Estimates from a network trained on simulations for known or invented materials.

We ran ML-DFT-r2SCAN on DyNi2Mn2 [P4/nmm] and found that its ε″ (interband, 3 eV) is 12.9.
We ran ML-DFT-r2SCAN on rhombohedral Zn2AlLa4 [R-3m] and found that its ε″ (interband, 3 eV) is 9.9.
We ran ML-DFT-r2SCAN on tetragonal AuIrHo2C [P4/mmm] and found that its ε″ (interband, 3 eV) is 10.0.
When tetragonal Pt24NiMnY6 [P4/mmm] is calculated with ML-DFT-r2SCAN, the ε″ (interband, 3 eV) is 17.9.